Surrogate-model predictions for real and hypothetical materials (not first-principles results)

1. CoCuSi2Au2Se6 [Pba2]: ML-HSE06 predicted band gap 1.66 eV
2. LaB2C4 [Ama2]: ML-HSE06 predicted band gap 0.00 eV